Output of a DFT surrogate (not simulated directly)

crystal	symmetry	system	theory	remark	result
La2Sc2Mg15	R-3m	-	ML-r2SCAN	-	G 28 GPa
stack of two NbF4 monolayers	-	-	ML-r2SCAN+rVV10	this method failed a lab check	W_sep 0.43 J/m2
monolayer PtTe2 on Pb(110)	-	-	ML-r2SCAN+rVV10 with HSE06 band edges	this method failed a lab check	n-type Schottky barrier 0.6 eV
BeNi9Si2	P4/mmm, no. 123	-	ML-r2SCAN	-	plasma frequency ωp 2.7 eV
Ca2GaLa6Mg3N4	C2/m, no. 12	-	ML-r2SCAN+rVV10	-	plasma frequency ωp 2.1 eV
As48Sb13Se39 glass	-	-	ML-r2SCAN with HSE06's shift	a learned potential made the glass; this method failed a lab check	predicted Tauc gap 1.1 eV
zirconium ditelluride–ML platinum diselenide interface	-	-	ML-r2SCAN+rVV10 with HSE06 band edges	this method failed a lab check	n-type Schottky barrier 0.9 eV
CaZnPtO4	Imma	(101) surface, from the bulk band edges	ML-r2SCAN	-	ionization potential 3.1 eV
Cu3Au(111)–silica(001) (α-cristobalite type) interface	-	-	ML-r2SCAN+rVV10 with HSE06 band edges	-	n-type Schottky barrier 3.5 eV
Si0.55La0.38Ti0.07OxNy glass (N/(N+O) = 0.17)	-	-	an ML model of a learned potential	-	mass density 4.3 g cm⁻³
SrVO3/InAlAs2(110) metal-semiconductor junction	-	-	ML-r2SCAN	-	specific interfacial energy -1.3 J/m2
S6Se4TlV8	Pmm2, no. 25	-	ML-r2SCAN	-	E_f -1.1 eV/atom
Ba0.5Sr0.5Zr0.25Hf0.75O3/LaScO3 on Sr0.5Pb0.5SnO3(001)	-	-	an ML model of a dielectric-dependent hybrid + SOC	this method failed a lab check	conduction-band offset (second layer minus the first layer) 0.8 eV
aluminum arsenide/InAs0.9375Sb0.0625 interface on GaSb(001)	-	-	ML-HSE06 + SOC	this method failed a lab check	conduction-band offset (second layer minus the first layer) -0.8 eV
lithium niobate (11-20) with a LiPd(10-11) overlayer	-	-	ML-r2SCAN+rVV10 with HSE06 band edges	this method failed a lab check	n-type Schottky barrier 0.6 eV
Pt	Fm-3m	dilute Zr solute	ML-r2SCAN	-	dissolution energy from the elemental solute -4.4 eV
B3Mg2N6Zr7	P-31m, no. 162	(2-1-12) facet	ML-PBEsol	-	surface energy per unit area 1.8 J/m2
C4H7O3N	Pc	-	ML-r2SCAN+rVV10	-	effective hole mass 7 m0
a-SiO2/a-HfO2 heterostructure with a ternary oxide interlayer of 75 cation% Mg and 25 cation% Zr	-	-	ML-r2SCAN	a learned potential made the glass; this method failed a lab check; the HfO2 is largely crystalline	ΔVT -0.28 V
ZrO2-Bi2O3-SrO-PbO glass (12 mol% SrO, 9.8 mol% PbO and 8.7 mol% Bi2O3, balance ZrO2)	-	-	ML-r2SCAN with HSE06's shift	a learned potential made the glass; this method failed a lab check	predicted Tauc gap 3.9 eV
Au2SnTh	Fm-3m, no. 225	-	ML-r2SCAN	-	E_f -0.6 eV/atom
Se39Si29Zn32 glass	-	-	ML-r2SCAN+rVV10	a learned potential made the glass	Young's modulus of elasticity 51 GPa
C2H10N2O8P2Mg2	C2/c, no. 15	-	ML-r2SCAN+rVV10	-	CBM effective mass 0.7 m0
CN3ScZr3	Pm-3m, no. 221	-	ML-r2SCAN	-	bulk elastic modulus 246 GPa